Crystal; Symmetry; Theory; T_MFA [K]
BaMn(SeO₄)₂; No. 148; ML-r2SCAN+U; 2.46